These calculated values have been blurred a little, so none is exact.

Next is the CuAlS2(110)/GeSe(001) interface, where approximate r2SCAN+rVV10 with HSE06 band edges puts the valence offset (film less substrate) at about -0.84 eV.
The approximate r2SCAN meta-GGA data give the binding energy (positive if they attract) (C_O(+4) + F_O(+1) → C_O–F_O(+5)) for a C_O-F_O pair in corundum (aluminium oxide) (remark: C_O–F_O(+5) may not be converged; the host may rearrange around C_O–F_O(+5); C_O(+4) may not be converged) as about -1.39 eV.
Checked the approximate HSE06 hybrid DFT transition level above valence band (+1/0) for a Mg_B-H_i pair in hexagonal boron nitride and got 0.3 eV.
For reference, the approximate HSE06 hybrid DFT transition level below conduction band (0/-1) for an Al_C-O_C pair in carbon (C) (Fd-3m) is about 2.34 eV.
For a system consisting of diffusion of interstitial C in lanthanum aluminum oxide (LaAlO3) (R-3c, rhombohedral, net charge +4), the approximate r2SCAN meta-GGA migration barrier (within the (0 0 1) plane) is about 1.90 eV.
The short answer is that the approximate r2SCAN meta-GGA unrelaxed work of separation for crystalline Sc on amorphous HfSiO4 (remark: a learned potential made the glass) is about 3.39 J/m².
